FrCs₂Sc₃U₃Se₁₀S₅ in Cmcm, orthorhombic by ML-r2SCAN+rVV10 => hole effective mass 2.55 m_e
Rb₂YUTe₄ in P2/m, monoclinic, hafnium dopant on a tellurium site, at the chemical potential limit most favorable to the defect by ML-r2SCAN+rVV10 with HSE06 band edges (remark: further charges may be stable) => defect formation enthalpy with the Fermi energy at midgap 3.54 eV
La₅Ru₁₉K₁₂ in P6̄2m, hexagonal, (101̄0) surface plane by ML-RPBE => DFT (RPBE) adsorption energy for H* -0.40 eV
Ag₂MgIn₂S₅ in Cm, monoclinic, (010) surface plane by ML-DFT (r2SCAN) => ionisation energy 5.86 eV
Pt₃Si₅/Si(100) interface by ML-DFT (r2SCAN) => interface energy per unit area 0.71 J/m^2
AgGeAs₇Au₂ in P2₁/m, monoclinic by ML-hybrid DFT (HSE06) => predicted bandgap energy 0.11 eV
Y2ScZrO5N in R3m, (11-20) surface, from the bulk band edges by ML-DFT (r2SCAN) => ionisation energy 4.35 eV
Zn₄Pt₄SeS₇O₄ in P3̄m1, trigonal by ML-r2SCAN+rVV10 => E_form -0.84 eV per atom
β-AlₓIn₁₋ₓGaO₃ (x = 0.5)/β-(LuₓGa₁₋ₓ)₂O₃ (x = 0.25), coherently strained to (010)-oriented β-Ga₂O₃ by an ML model of a dielectric-dependent hybrid with spin–orbit coupling (remark: this method failed a lab check) => valence band offset of β-Al₀.₅In₀.₅GaO₃ with respect to β-Lu₀.₅Ga₁.₅O₃ 0.08 eV
Ca(111)/TiSi₂(001) (C49 structure) by ML-r2SCAN+rVV10 (remark: this method failed a lab check) => work of interfacial separation per unit area 1.98 J/m^2
Mg3Zn5O8 in Pmc21 by ML-hybrid DFT (HSE06) => predicted bandgap energy 3.39 eV
InP/Zn₀.₅₆₂₅Cd₀.₁₈₇₅Mg₀.₂₅S₀.₄₃₇₅Se₀.₁₂₅Te₀.₄₃₇₅, coherently strained to (001)-oriented InP by ML-HSE06 with spin–orbit coupling (remark: this method failed a lab check) => valence band offset of InP with respect to Zn₀.₅₆₂₅Cd₀.₁₈₇₅Mg₀.₂₅S₀.₄₃₇₅Se₀.₁₂₅Te₀.₄₃₇₅ 0.14 eV
2L-BaCNSeCl(H₂O) by ML-r2SCAN+rVV10 (remark: this method failed a lab check) => separation work 0.518 J/m^2
monolayer WSSe (S side down) on NiSi2(111) by ML-r2SCAN+rVV10 with HSE06 band edges (remark: this method failed a lab check) => Schottky barrier Φ_n 0.54 eV
SrLiLaTe₂Se in Cmcm, orthorhombic, strontium vacancy defect by ML-r2SCAN+rVV10 with HSE06 band edges (remark: further charges may be stable) => (-/0) thermodynamic transition level above the valence band edge 0.40 eV
Rb₂Sc₂PaS₆ in C2/m, monoclinic by ML-hybrid DFT (HSE06) => predicted bandgap energy 1.75 eV
Hf₂CoIrBi₂ in Pm, monoclinic by ML-DFT (r2SCAN) (remark: without LO-TO splitting) => highest-frequency Γ mode without LO–TO splitting 209 1/cm
C₄H₆O₆Zn in P2₁/m, monoclinic by ML-DFT (r2SCAN) => isotopically pure average lattice thermal conductivity at 300 K (r2SCAN, BTE) 2.22 W/m·K
NaAlMo₂O₈ (sodium aluminum molybdate) in C2/c, monoclinic by ML-DFT (r2SCAN) (remark: without LO-TO splitting) => highest-frequency Γ mode without LO–TO splitting 1008 1/cm
Ba₂In₃Ga₂₁O₃₈ in P6₃mc, hexagonal by ML-DFT (r2SCAN) => hole effective mass 7.6 m_e
AuGe in P6₃/mmc, hexagonal by ML-DFT (r2SCAN) => E_form 0.11 eV per atom
glassy Si₂₄Hf₉.₃O₆₆.₇ by ML-DFT (r2SCAN) (remark: a learned potential made the glass) => low-frequency dielectric constant 6.11
Tl₃In/amorphous SiO₂ interface by ML-DFT (r2SCAN) (remark: a learned potential made the glass; this method failed a lab check) => effective work function 3.73 eV
La₂Hf₂O₇ (lanthanum hafnate) in Fd3̄m, cubic by ML-DFT (r2SCAN) => electronic contribution to the dielectric constant from r2SCAN 4.32
FeRh₅ in C2/m, monoclinic by ML-DFT (r2SCAN) => Drude plasma frequency 4.38 eV
Mn2FeZn in Imm2, neutral Fe vacancy, Fe-rich by ML-DFT (r2SCAN) => formation energy 1.26 eV
CaS (calcium sulfide) in Fm3̄m, cubic, phosphorus dopant on a sulfur site by ML-r2SCAN with HSE06 band edges (remark: further charges may be stable) => (0/+) thermodynamic transition level above the valence band edge 0.54 eV
Bi2MoO6 in P42/mnm, (111) surface, from the bulk band edges by ML-DFT (r2SCAN) => ionisation energy 5.73 eV
Er2GaAl in P4/mmm, (110) surface by ML-RPBE => DFT (RPBE) adsorption energy for N* -1.37 eV
YAs/ZnSe(110) interface by ML-DFT (r2SCAN) => interface energy per unit area -0.36 J/m^2
monazite neodymium vanadate, vanadium-on-neodymium antisite defect by ML-DD-RSH-CAM (remark: further charges may be stable; 4f levels left out) => (0/+) thermodynamic transition level above the valence band edge 2.52 eV
Ti₁₂InRu₃ in P2/m, monoclinic by ML-DFT (PBEsol) => E_form -0.29 eV per atom